Properties predicted by machine learning for known or invented materials (not calculations):

Formula; Symmetry; Functional; Result
Ir2AsO6; #12; ML-HSE; estimated band gap Eg 0.00 eV
WCsO2F3; #74; ML-r²SCAN; me* 4.0 m0